At the ML-HSE06 level, a vacancy on the Rb sublattice in CuSc2LiRb4P4 in P-1, No. 2 (remark: further charges may be stable) shows a (1+/0) CTL above the VBM of 0.04 eV.